Surrogate-model predictions

Task: estimate the ML-r2SCAN result for diffusion of the Au(Si)-v(Si) complex in cobalt disilicide [Fm3̄m, cubic] (fluorite-type).
Answer: migration barrier 1.77 eV

Q: What does ML-r2SCAN give for K migration by the interstitial mechanism in ZrO2 [P42/nmc] (tetragonal, charge +1)?
A: The migration barrier is 1.42 eV.